TlInTe2 in I4/mcm, V_In, in the growth limit that most favours this defect by ML-r²SCAN+rVV10 with HSE06 band edges (remark: further charges may be stable) => formation energy for E_F in the middle of the band gap 0.98 eV